Estimates, from a fitted model

For each compound: ML-estimated modulus of compression [GPa]; ML-estimated highest Γ-point phonon frequency [cm⁻¹]; ML-estimated formation enthalpy [eV/atom]; ML-estimated volume per atom [Å³ per atom]
cesium zinc trifluoride (CsZnF₃) = 43.3, 415, -2.86, 17.1
Al2 Mn3 Se12 Si3 = 40.8, 471, -0.80, 24
Ta1.97Sb0.03O0.92 = 270, 486, -1.35, 13.9
Ca3 Mn1 O9 Sb2 = 148, 731, -2.53, 12.3
Ho2Zr3Bi2O12 = 127, 759, -3.09, 13.6
Sb7 V3 = 80, 261, -0.15, 21
Sn2 Te7 Y2 = 28.4, 199, -0.84, 32
C4 Ge1 Rh4 = 213, 905, 0.04, 11.4
N5 Na9 W1 = 48.0, 728, -0.37, 15.7
VO3 = 51, 1020, -2.12, 13.1
Li2 S5 Si1 V1 = 38.5, 616, -1.14, 19.2
Au3 Sn7 = 73, 140, -0.14, 24
In1 N3 Ti4 = 208, 584, -1.51, 11.9
Ba3 O6 Pd1 = 88, 624, -2.12, 16.4
Ir1 K2 S3 = 35.5, 379, -0.91, 24
Ta₁.₆₈Mn₁.₃₂ = 205, 302, -0.14, 15.0